## Hf on top of BeTe(110)
ML-DFT-r2SCAN results
specific interface energy γi: 0.28 J/m^2

## NbGe2 on top of SiGe(110)
ML-DFT-r2SCAN results
specific interface energy γi: 1.16 J/m^2

## BeCu on ZnS(001)
ML-DFT-r2SCAN results
specific interface energy γi: 0.95 J/m^2

## MoNi4 on top of O-terminated diamond(001)
ML-DFT-r2SCAN results
specific interface energy γi: -0.83 J/m^2

## W5Si3 on top of Si(111), with interfacial Ti
ML-DFT-r2SCAN results
specific interface energy γi: 0.91 J/m^2

## YIr on AlN(0001)
ML-DFT-r2SCAN results
specific interface energy γi: 1.56 J/m^2

## Nb3Au on top of InP(110)
ML-DFT-r2SCAN results
specific interface energy γi: 0.20 J/m^2

## Ta2Ni on top of CdSe(10-10)
ML-DFT-r2SCAN results
specific interface energy γi: 0.68 J/m^2